ML-r2SCAN meta-GGA gives YZrS [P4/nmm] a predicted bandgap energy of 0.00 eV.
ML-r2SCAN meta-GGA gives Y2NiRuAl [Imm2] a K0 of 104 GPa.
ML-r²SCAN+rVV10 predicts that R-3m TlBiTe2(0001) grown on Fd-3m Pd13Te3(111) (remark: this method failed a lab check) has a W_sep of 1.87 J/m².
ML-r²SCAN+rVV10 with HSE06 band edges gives single-layer ZrNCl on a Pt3Sn(111) electrode (remark: this method failed a lab check) an n-type SBH of 0.40 eV.
ML-r²SCAN+rVV10 predicts that Im-3m Nb(100) on R-3m KErS2(10-14) (remark: this method failed a lab check) has a W_sep of 1.29 J/m².
ML-r²SCAN+U gives Sr4Sn11TcO16 [Pm] a ΔEf of -1.82 eV/atom.
ML-r2SCAN meta-GGA predicts that a (102) slab of LuMoO3 [Pnma] has a valence band maximum below the vacuum level of 3.87 eV.
ML-r²SCAN with HSE06 band edges predicts that Vac_Ge in GeC [F-43m] (in the growth regime where the defect forms most readily) (remark: further charges may be stable) has a formation energy with the Fermi level at midgap of 5.73 eV.
ML-r²SCAN+rVV10 gives Pnma NiSi(001) grown on Fm-3m LiI(100) (remark: this method failed a lab check) a W_sep of 0.45 J/m².
ML-r²SCAN+rVV10 predicts that amorphous Si0.65C0.19Fe0.08N0.08 (density 2.366 g/cm³) (remark: a learned potential made the glass) has a formation energy per atom of 0.10 eV/atom.
ML-r²SCAN+rVV10 predicts that a stack of two V2AgSe4 monolayers (remark: this method failed a lab check) has a work of separation W_sep of 0.421 J/m².
ML-r2SCAN meta-GGA predicts that Ba3Mg6Be6Hg2Te16 [P-1] has a high-frequency dielectric constant ε∞ (r2SCAN) of 6.84.
ML-r²SCAN+rVV10 gives a (0001) slab of Ge4As2S [R-3m] a γ_surf of 0.23 J/m².
ML-r2SCAN meta-GGA gives a (0001) slab of Ru4Cu [P-3m1] a γ_surf of 1.71 J/m².
ML-HSE06 hybrid DFT gives Mg_Sc in ScPO4 [I4_1/amd] (remark: further charges may be stable) a (+1/0) thermodynamic transition level above the valence band edge of 0.01 eV.
ML-r2SCAN meta-GGA gives Ba2NiMoRuO12 [P-31c] (at T = 300 K) a phonon thermal conductivity of the isotopically pure crystal of 2.14 W/(m K).
ML-r²SCAN+rVV10 predicts that Fm-3m LiBr(110) grown on Fm-3m CaTe(100) (remark: this method failed a lab check) has a W_sep of 0.38 J/m².
ML-r2SCAN meta-GGA predicts that a (010) slab of Pt2SnO4 [C2/c] has a valence band maximum below the vacuum level of 5.30 eV.
ML-r2SCAN meta-GGA gives a (001) slab of Ca4Yb3Re2O4 [I4/mmm] a γ_surf of 0.72 J/m².
ML-r²SCAN+rVV10 predicts that KRb2Br3F3 [P31m] has a me* of 2.33 m_0.
ML-HSE06 hybrid DFT predicts that PdGeTeO6 [P-31c] has a predicted bandgap energy of 3.36 eV.
ML-r2SCAN meta-GGA gives Y6Ti3Si3N13F3 [Cmm2] a K0 of 173 GPa.
ML-rev-vdW-DF2 predicts that RbKHfO3 [C2/c] has a ΔEf of -2.61 eV/atom.
ML-r²SCAN+D3 gives amorphous Te0.87Sb0.13 (remark: a learned potential made the glass) a formation energy per atom of 0.08 eV/atom.